Neural-network predictions for known or invented materials (not simulated directly).

* a-C$_{0.61}$Al$_{0.31}$B$_{0.08}$ (2.538 g/cm3): ML-r²SCAN+rVV10 (remark: a learned potential made the glass) Young's modulus 235 GPa
* Lu2Ni4ZnSi3 in P-4m2, (112) surface: ML-RPBE adsorption energy of S by RPBE -1.97 eV
* (10$\bar{2}$) monoclinic KLaSiTe$_{4}$ surface in P2$_{1}$/c, no. 14: ML-r²SCAN surface energy 0.18 J/m²
* tetragonal calcium nickel arsenide CaNi$_{4}$As$_{2}$ in P4$_{2}$/mnm, no. 136: ML-r²SCAN bulk modulus 142 GPa
* tetragonal barium nickel oxide BaNi$_{2}$O$_{2}$ in I4$_{1}$/amd, no. 141, O interstitial: ML-r²SCAN with HSE06 band edges (remark: further charges may be stable) transition level above valence band (0/-1) 0.93 eV
* orthorhombic Zr$_{2}$ZnSn$_{6}$ intermetallic in Cmmm, no. 65: ML-r²SCAN shear modulus 46.4 GPa
* Sb$_{2}$Te$_{3}$(0001)/cubic ZrO$_{2}$(110) interface: ML-r²SCAN+rVV10 with HSE06 band edges valence offset (film less substrate) 1.78 eV
* tetragonal V$_{2}$TiIn intermetallic in P4$_{2}$/mmc, no. 131, (110) facet: ML-r²SCAN work function 4.15 eV
* I-42d AgGaTe2(110) on Cmcm InPO4(011): ML-r²SCAN+rVV10 with HSE06 band edges valence offset (film less substrate) 2.97 eV
* triclinic Li$_{2}$Ag$_{3}$Sb$_{5}$S$_{15}$ in P$\bar{1}$, no. 2: ML-r²SCAN bulk modulus 27.0 GPa
* tetragonal K$_{12}$H$_{24}$PdRu$_{3}$ in P4$_{2}$/mnm, no. 136: ML-r²SCAN formation energy -0.32 eV per atom
* a-Ge$_{0.79}$Sc$_{0.21}$O$_{x}$: ML-r²SCAN (remark: a learned potential made the glass) formation energy -2.35 eV/atom
* orthorhombic Ag$_{2}$ZnAl intermetallic in Pmm2, no. 25: ML-GGA-PBEsol formation energy -0.06 eV per atom
* triclinic lithium zinc cadmium phosphide Li$_{3}$ZnCd$_{2}$P$_{3}$ in P$\bar{1}$, no. 2: ML-r²SCAN shear modulus 38.0 GPa
* triclinic lithium niobium vanadium selenide Li$_{15}$Nb$_{2}$V$_{3}$Se$_{20}$ in P$\bar{1}$, no. 2: ML-r²SCAN+rVV10 mean electron effective mass 4.6 electron masses
* (110) orthorhombic In$_{5}$As$_{3}$Se$_{3}$ surface in Pmm2, no. 25, from the bulk band edges: ML-HSE ionization potential 5.62 eV
* MnFe2Pd in I-4m2: ML-r²SCAN predicted band gap 0.00 eV
* NaIO4 in I41/a: ML-r²SCAN hole mass 8.4 m_e
* amorphous Hf66Mg26Ti8 oxide: ML-r²SCAN (remark: a learned potential made the glass) static dielectric constant 18.2
* Co2Si on Si(001): ML-r²SCAN interface energy 0.85 J/m²
* monoclinic Ag$_{2}$CdGeTe$_{3}$Se in Cm, no. 8, Cu interstitial: an ML model of the study of a defect (r²SCAN+rVV10, against HSE06's band edges) (remark: further charges may be stable) defect's formation energy in mid-gap, under the growth that favours it 0.90 eV
* amorphous SiO$_{2}$/HfO$_{2}$ with a mixed-oxide dipole layer (50% Ce, 50% Y): ML-r²SCAN (remark: a learned potential made the glass; this method failed a lab check; the HfO2 is largely crystalline) threshold shift -0.450 V
* monoclinic Ba$_{3}$RhAu intermetallic in P2$_{1}$/m, no. 11: ML-r²SCAN predicted band gap 0.00 eV
* hexagonal YTi$_{3}$ intermetallic in P6$_{3}$/mmc, no. 194, Ti_Y–Y_Ti double antisite, charge: 0: ML-r²SCAN energy to exchange two nearby atoms 1.21 eV
* monoclinic potassium scandium fluoride K$_{3}$ScF$_{6}$ in P2$_{1}$/c, no. 14: ML-HSE electronic permittivity 1.93
* (021) monoclinic Zn$_{3}$Si$_{4}$Bi$_{2}$O$_{14}$ surface in Cc, no. 9: ML-r²SCAN ionization potential 6.58 eV
* monoclinic Na$_{3}$Li$_{2}$Co$_{3}$Ti$_{4}$O$_{12}$ in C2/m, no. 12: ML-r²SCANh (remark: without LO-TO splitting) highest zone-center phonon frequency 687 cm⁻¹
* triclinic Ba$_{6}$Nb$_{12}$Rh$_{3}$WSe$_{9}$O$_{33}$ in P$\bar{1}$, no. 2: ML-r²SCAN shear modulus 41.0 GPa
* Y6Mg23Cu18Ge3 in Fm-3m, (100) surface: ML-r²SCAN surface energy 1.15 J/m²
* orthorhombic CaNi$_{2}$Rh$_{3}$ intermetallic in Cmcm, no. 63: ML-r²SCAN bulk modulus 153 GPa
* monoclinic lutetium aluminum nitride LuAl$_{3}$N$_{4}$ in Cm, no. 8, N interstitial: ML-r²SCAN with HSE06 band edges (remark: further charges may be stable) transition level above valence band (+1/0) 1.34 eV
* junction between LaScO$_{3}$ and LaAl$_{0.75}$Lu$_{0.25}$O$_{3}$, strained to KNbO$_{3}$ (001): an ML model of a dielectric-dependent hybrid+SOC (remark: this method failed a lab check) hole barrier from the first layer into the second -0.22 eV